Machine-learning estimates (not calculations)

formula  symmetry  method  result
GaF3 (gallium fluoride)  P4/mbm  ML-r2SCAN shifted to the HSE06 gap  onset of direct absorption at 10 per μm 8.7 eV
CsEr6PbI12 (cesium erbium lead iodide)  R-3  ML-r2SCAN+rVV10  vibrational free energy (100 K) 2 meV/atom
Er2RhGa3 intermetallic  Cm  ML-r2SCAN+rVV10  least unscreened plasma energy over polarisations 3.0 eV
HoRuSi2 (holmium ruthenium silicide)  Fdd2  ML-r²SCAN  volume 18 Å³ per atom